# Machine-learning estimates for known or invented materials

## In2SrP2 (space group P63/mmc, No. 194), vacancy on the strontium sublattice (VSr), under the most favorable growth conditions for the defect
ML-r2SCAN+rVV10 with HSE06 band edges results
remark: further charges may be stable
midgap formation energy: 0.5 eV

## Pt2In21Cs3S29 (space group Pmmn, No. 59)
ML-r²SCAN results
electronic contribution to the dielectric constant from r2SCAN: 6.4

## YRhSi4 (space group Pbam)
ML-r²SCAN results
modulus of rigidity: 80 GPa

## C4H10O3S (space group P21/c, No. 14)
ML-HSE06 results
predicted electronic band gap: 6.4 eV

## TaRu/InGaP2(001) stack
ML-r²SCAN results
areal energy density of the interface: 0.3 J/m2

## LiPH2S2 (space group C2/m, No. 12)
ML-r²SCAN results
remark: without LO-TO splitting
top zone-centre optical mode: 2129 1/cm

## InOs3Ta2 (10-12) surface (space group P-3m1, No. 164)
ML-r²SCAN results
surface energy σ: 2.2 J/m2

## a-Zr–Ta–Hf–O (13.1 at.% Zr, 12.5 at.% Ta, 5.6 at.% Hf and 68.8 at.% O)
ML-r²SCAN results
remark: a learned potential made the glass
total dielectric constant (electronic + ionic): 21

## Ca7Al4FeCo37Ag14 (space group Imma)
ML-r²SCAN results
B0: 111 GPa

## Ge14H6K2O18Y2 (space group P-1)
ML-r2SCAN+rVV10 results
modulus of rigidity: 15 GPa

## half-Heusler TmNiSb(110) covered by cubic K2Se(111)
ML-r2SCAN+rVV10 results
remark: this method failed a lab check
work of interfacial separation: 0.6 J/m2

## a-Zr–La–Y–O (23.6 at.% Zr, 9.9 at.% La, 1.8 at.% Y and 64.7 at.% O)
ML-r2SCAN+rVV10 results
remark: a learned potential made the glass
density ρ: 5.7 g/cm³

## a-Al–Ba–Si–O (31.5 at.% Al, 7 at.% Ba, 2.5 at.% Si and 59.1 at.% O)
ML-r²SCAN results
remark: a learned potential made the glass
total dielectric constant (electronic + ionic): 9

## Ti3Sb on Si(111), with segregated W
ML-r²SCAN results
areal energy density of the interface: 0.1 J/m2

## CoTc3Rh12 (space group C2221)
ML-r²SCAN results
B0: 284 GPa

## R-3m CuGaO2(01-12) on P-3m1 CaZn2As2(10-11), fit 3
ML-r2SCAN+rVV10 with HSE06 band edges results
valence band offset of CuGaO2 with respect to CaZn2As2: -1.8 eV

## a-Si–Ta–Y–O–N (29.7 at.% Si, 3.6 at.% Ta, 2.5 at.% Y, 48.1 at.% O and 16 at.% N)
ML-HSE06 results
remark: a learned potential made the glass
predicted Eg including tail states: 3.8 eV

## Fe2OsMg3 (space group Immm, No. 71)
ML-r²SCAN results
ħω_p: 2.7 eV

## a-Si–Ge–Ti–Al–O (21.9 at.% Si, 6.1 at.% Ge, 3.4 at.% Ti, 2.4 at.% Al and 66.3 at.% O)
ML-r2SCAN with HSE06's shift results
remark: a learned potential made the glass; this method failed a lab check
predicted Tauc band gap: 5.0 eV

## R-3m MgAl2Se4(0001) on Fm-3m LaSe(100)
ML-r2SCAN+rVV10 results
remark: this method failed a lab check
work of interfacial separation: 0.6 J/m2

## CuNiB (space group Fdd2, No. 43)
ML-r²SCAN results
ħω_p: 3.2 eV

## TaTiSi2 (121) surface (space group Pmmn, No. 59)
ML-r²SCAN results
E_vac − EF: 4.4 eV

## Y2O2Po (space group P-3m1, No. 164)
ML-optB86b-vdW results
predicted electronic band gap: 0.3 eV

## a-Ge–Al–Ca–O (22.2 at.% Ge, 7.8 at.% Al, 7 at.% Ca and 63 at.% O)
ML-r2SCAN+rVV10 results
remark: a learned potential made the glass
modulus of elasticity: 73 GPa

## La10Zn3Sb6Se9 (space group Imm2)
ML-r2SCAN+rVV10 results
B0: 64 GPa

## Ba2Sn2SbPd8 (112) surface (space group P4/mmm, No. 123)
ML-r²SCAN results
E_vac − EF: 3.7 eV

## P in Cu at 550 K
ML-r²SCAN results
GB segregation free energy: -0.9 eV

## Be5Au/In2AsP(110) stack
ML-r2SCAN with HSE06 band edges results
remark: this method failed a lab check
ΦBn: -0.2 eV

## chalcopyrite BeGeP2 (110) surface, from the bulk band edges
ML-HSE06 results
ionization potential (IP): 5.8 eV

## ScP3 (space group R-3m, No. 166)
ML-r²SCAN results
B0: 83 GPa

## Fe7Nb9Ge7 (space group P6222, No. 180)
ML-r²SCAN results
formation enthalpy: -0.3 eV per atom

## CuSiNi4Ge2 (space group P4/mmm, No. 123)
ML-r²SCAN results
ħω_p: 5.9 eV